{"formula": "a-Hf0.53Lu0.47O0.976N0.526", "xc": "ML-r²SCAN with HSE06's shift", "remark": "a learned potential made the glass; this method failed a lab check", "predicted Tauc gap [eV]": 3.54}
{"formula": "a-(GeO2)0.487(B2O3)0.212(SiO2)0.262(P2O5)0.037", "xc": "ML-r²SCAN with HSE06's shift", "remark": "a learned potential made the glass; this method failed a lab check", "predicted Tauc gap [eV]": 5.79}
{"formula": "amorphous As22Sb12Te66", "xc": "ML-r²SCAN with HSE06's shift", "remark": "a learned potential made the glass; this method failed a lab check", "predicted Tauc gap [eV]": 0.61}
{"formula": "a-Al16Ge15Se11S58", "xc": "ML-r²SCAN with HSE06's shift", "remark": "a learned potential made the glass; this method failed a lab check", "predicted Tauc gap [eV]": 2.43}
{"formula": "amorphous Ge29Sb35Te36", "xc": "ML-r²SCAN with HSE06's shift", "remark": "a learned potential made the glass; this method failed a lab check", "predicted Tauc gap [eV]": 0.31}
{"formula": "a-W0.63Hf0.25Al0.12O1.653N0.611", "xc": "ML-r²SCAN with HSE06's shift", "remark": "a learned potential made the glass; this method failed a lab check", "predicted Tauc gap [eV]": 3.36}
{"formula": "a-(La2O3)0.818(HfO2)0.091(ZrO2)0.091", "xc": "ML-r²SCAN with HSE06's shift", "remark": "a learned potential made the glass; this method failed a lab check", "predicted Tauc gap [eV]": 4.95}
{"formula": "amorphous B21Ga21Al10Te48", "xc": "ML-r²SCAN with HSE06's shift", "remark": "a learned potential made the glass; this method failed a lab check", "predicted Tauc gap [eV]": 1.21}
{"formula": "a-Si0.63Nb0.37O1.457N0.486", "xc": "ML-r²SCAN with HSE06's shift", "remark": "a learned potential made the glass; this method failed a lab check", "predicted Tauc gap [eV]": 3.60}
{"formula": "a-(Al2O3)0.79(Ta2O5)0.21", "xc": "ML-r²SCAN with HSE06's shift", "remark": "a learned potential made the glass; this method failed a lab check", "predicted Tauc gap [eV]": 5.08}
{"formula": "a-In15As40Se45", "xc": "ML-r²SCAN with HSE06's shift", "remark": "a learned potential made the glass; this method failed a lab check", "predicted Tauc gap [eV]": 1.22}
{"formula": "a-(P2O5)0.496(SiO2)0.45(Y2O3)0.054", "xc": "ML-r²SCAN with HSE06's shift", "remark": "a learned potential made the glass; this method failed a lab check", "predicted Tauc gap [eV]": 7.27}
{"formula": "a-(SrO)0.62(ZrO2)0.38", "xc": "ML-r²SCAN with HSE06's shift", "remark": "a learned potential made the glass; this method failed a lab check", "predicted Tauc gap [eV]": 4.95}
{"formula": "a-Ge15Sb28Te41Se16", "xc": "ML-r²SCAN with HSE06's shift", "remark": "a learned potential made the glass; this method failed a lab check", "predicted Tauc gap [eV]": 0.69}
{"formula": "a-Ge28Sb20Se21S31", "xc": "ML-r²SCAN with HSE06's shift", "remark": "a learned potential made the glass; this method failed a lab check", "predicted Tauc gap [eV]": 1.06}
{"formula": "a-Si0.76Mg0.24O0.898N0.574", "xc": "ML-r²SCAN with HSE06's shift", "remark": "a learned potential made the glass; this method failed a lab check", "predicted Tauc gap [eV]": 5.29}
{"formula": "a-(PbO)0.601(Nb2O5)0.259(La2O3)0.14", "xc": "ML-r²SCAN with HSE06's shift", "remark": "a learned potential made the glass; this method failed a lab check", "predicted Tauc gap [eV]": 3.59}
{"formula": "a-(ZnO)0.357(GeO2)0.357(WO3)0.205(Ga2O3)0.081", "xc": "ML-r²SCAN with HSE06's shift", "remark": "a learned potential made the glass; this method failed a lab check", "predicted Tauc gap [eV]": 4.20}
{"formula": "a-(HfO2)0.726(La2O3)0.204(Ta2O5)0.07", "xc": "ML-r²SCAN with HSE06's shift", "remark": "a learned potential made the glass; this method failed a lab check", "predicted Tauc gap [eV]": 5.24}
{"formula": "a-Y0.96Ti0.04O1.282N0.158", "xc": "ML-r²SCAN with HSE06's shift", "remark": "a learned potential made the glass; this method failed a lab check", "predicted Tauc gap [eV]": 3.68}
{"formula": "amorphous Hf41Si35La24 oxide", "xc": "ML-r²SCAN with HSE06's shift", "remark": "a learned potential made the glass; this method failed a lab check", "predicted Tauc gap [eV]": 5.95}
{"formula": "a-(La2O3)0.532(SiO2)0.387(Nb2O5)0.081", "xc": "ML-r²SCAN with HSE06's shift", "remark": "a learned potential made the glass; this method failed a lab check", "predicted Tauc gap [eV]": 4.93}
{"formula": "a-Hf0.46Si0.41Al0.13O1.156N0.519", "xc": "ML-r²SCAN with HSE06's shift", "remark": "a learned potential made the glass; this method failed a lab check", "predicted Tauc gap [eV]": 4.22}
{"formula": "amorphous Ta63Fe23Nb14 oxide", "xc": "ML-r²SCAN with HSE06's shift", "remark": "a learned potential made the glass; this method failed a lab check", "predicted Tauc gap [eV]": 4.33}
{"formula": "a-Zr14As16Sb22S48", "xc": "ML-r²SCAN with HSE06's shift", "remark": "a learned potential made the glass; this method failed a lab check", "predicted Tauc gap [eV]": 1.30}
{"formula": "amorphous Si49Al28B15La8 oxide", "xc": "ML-r²SCAN with HSE06's shift", "remark": "a learned potential made the glass; this method failed a lab check", "predicted Tauc gap [eV]": 6.74}
{"formula": "a-(TeO2)0.5(Al2O3)0.163(WO3)0.302(ZrO2)0.035", "xc": "ML-r²SCAN with HSE06's shift", "remark": "a learned potential made the glass; this method failed a lab check", "predicted Tauc gap [eV]": 3.89}
{"formula": "a-(Ta2O5)0.439(HfO2)0.374(ZrO2)0.187", "xc": "ML-r²SCAN with HSE06's shift", "remark": "a learned potential made the glass; this method failed a lab check", "predicted Tauc gap [eV]": 4.76}
{"formula": "a-(Al2O3)0.37(WO3)0.356(ZnO)0.274", "xc": "ML-r²SCAN with HSE06's shift", "remark": "a learned potential made the glass; this method failed a lab check", "predicted Tauc gap [eV]": 4.35}
{"formula": "a-Si0.63Hf0.37O1.021N0.653", "xc": "ML-r²SCAN with HSE06's shift", "remark": "a learned potential made the glass; this method failed a lab check", "predicted Tauc gap [eV]": 4.22}
{"formula": "a-(SiO2)0.513(Ta2O5)0.154(B2O3)0.128(ZnO)0.205", "xc": "ML-r²SCAN with HSE06's shift", "remark": "a learned potential made the glass; this method failed a lab check", "predicted Tauc gap [eV]": 5.24}
{"formula": "a-(Al2O3)0.212(MgO)0.376(HfO2)0.339(TiO2)0.073", "xc": "ML-r²SCAN with HSE06's shift", "remark": "a learned potential made the glass; this method failed a lab check", "predicted Tauc gap [eV]": 4.59}